{"compound": "triclinic Na6RePo2PO9", "space_group": "#2", "method": "ML-r2SCAN + SOC", "r2SCAN Eg w/ SOC [eV]": 2.24}
{"compound": "CaMgNbO4F", "space_group": "C2/c", "method": "ML-r2SCAN + SOC", "r2SCAN Eg w/ SOC [eV]": 5.04}
{"compound": "monoclinic C16H16P2O3", "space_group": "#13", "method": "ML-r2SCAN + SOC", "r2SCAN Eg w/ SOC [eV]": 3.88}
{"compound": "monoclinic ordered Sr0.5Ca0.5LaAlO4", "space_group": "#12", "method": "ML-r2SCAN + SOC", "r2SCAN Eg w/ SOC [eV]": 4.54}